Calculated results with some random noise added

hexagonal La<sub>2</sub>O<sub>3</sub>, Be<sub>i</sub> diffusion, 2+ charge state
functional: approximate HSE06
remark: The lowest form's or the saddle's largest moves, in the smaller cell and then in HSE06, add up to over 0.8 Å, so HSE06's value is less sure
migration energy barrier E<sub>m</sub> parallel to the (0 0 1) plane: 0.99 eV

BAs (F-43m), Ti migration by the interstitial mechanism, zinc-blende, charge +1, unpaired electrons: 3
functional: approximate r²SCAN
remark: If the spin changes on the way, to 1 unpaired electrons, the barrier in r2SCAN could be as low as 2.75 eV; If the spin changes on the way, to 1 unpaired electrons, the barrier in HSE06 could be as low as 2.76 eV
E<sub>m</sub> (3D): 3.52 eV

rhombohedral LaAlO<sub>3</sub>, Pt<sub>i</sub> diffusion, 2+ charge state
functional: approximate r²SCAN
E<sub>m</sub> (3D): 3.71 eV

TiO2 (I41/amd), In migration by the vacancy mechanism, anatase, on Ti's site, paired with a vacancy of Ti, charge -5
functional: approximate HSE06
remark: The guest and the vacancy have formal charges of one sign, so they may repel, and be kept together only by the definition
E<sub>m</sub> along [0 1 0]: 2.37 eV

zincblende ZnTe, C<sub>i</sub> diffusion, neutral charge state
functional: approximate r²SCAN
E<sub>m</sub> (3D): 0.72 eV

zincblende GaSb, Ni<sub>i</sub> diffusion, neutral charge state
functional: approximate r²SCAN
E<sub>m</sub> (3D): 0.05 eV

fcc Pt, O<sub>i</sub> diffusion
functional: approximate r²SCAN
E<sub>m</sub> (3D): 1.58 eV

polar orthorhombic HfO<sub>2</sub>, Br<sub>i</sub> diffusion, 1+ charge state
functional: approximate r²SCAN
E<sub>m</sub> along [1 0 0]: 0.75 eV

zincblende ZnS, N<sub>i</sub> diffusion, 1- charge state
functional: approximate r²SCAN
E<sub>m</sub> (3D): 1.91 eV

zircon-type HfSiO<sub>4</sub>, As<sub>i</sub> diffusion, 3+ charge state
functional: approximate r²SCAN
E<sub>m</sub> (3D): 0.67 eV

diamond-cubic Si, V<sub>Si</sub>-mediated N<sub>Si</sub> diffusion, neutral charge state, unpaired electrons: 1
functional: approximate HSE06
remark: The program warned of excitonic_instability at the lowest form or on the highest hop, so an electronic state may not be the lowest
E<sub>m</sub> (3D): 3.24 eV

3C-SiC, V<sub>Si</sub>-mediated Ge<sub>Si</sub> diffusion, neutral charge state, unpaired electrons: 2
functional: approximate r²SCAN
E<sub>m</sub> (3D): 4.73 eV

zincblende InP, La<sub>i</sub> diffusion, 3+ charge state
functional: approximate r²SCAN
E<sub>m</sub> (3D): 0.72 eV

GeO2 (P42/mnm), Al migration by the vacancy mechanism, rutile, on Ge's site, paired with a vacancy of Ge, charge -5
functional: approximate r²SCAN
remark: The guest and the vacancy have formal charges of one sign, so they may repel, and be kept together only by the definition
E<sub>m</sub> along [1 -1 0]: 2.29 eV

In2O3 (Ia-3), Sb migration by the interstitial mechanism, bixbyite, charge +3
functional: approximate r²SCAN
remark: In r2SCAN a form with the displaced host atom further from the guest, or the host further rearranged, lies up to 0.4 eV below the lowest compact form
E<sub>m</sub> (3D): 1.44 eV

Cu2O (Pn-3m), Ti migration by the interstitial mechanism, cuprite, charge +2
functional: approximate r²SCAN
remark: At the lowest form or the saddle a carrier is only weakly bound, and spreads over much of the supercell; The lowest form's or the saddle's largest moves, in the smaller cell and then in HSE06, add up to over 0.8 Å, so HSE06's value is less sure; At the highest saddle the closed shell isn't the lowest electronic state
E<sub>m</sub> (3D): 0.24 eV